Estimates, from a fitted model

Columns: ML-estimated band gap energy [electronvolts]; ML-estimated volume per atom [Å³/atom]
Li$_{2}$H$_{12}$C$_{3}$S$_{3}$Cl$_{2}$N$_{6}$: 4.66, 12.63
Al$_{4}$Ba$_{5}$S$_{7}$Te$_{4}$ (Imm2, orthorhombic): 2.82, 29.8
KO$_{7}$Ti$_{2}$: 3.14, 13.68
Ge$_{3}$Li$_{2}$NiS$_{8}$ (Fd-3m, cubic): 1.90, 19.21
CdHfO$_{3}$: 4.22, 12.74
Pr2CoPb3Se10: 0.80, 26.0
CdNd$_{2}$Te$_{4}$: 1.13, 34.3
dysprosium telluride (DyTe66): 0.36, 34.0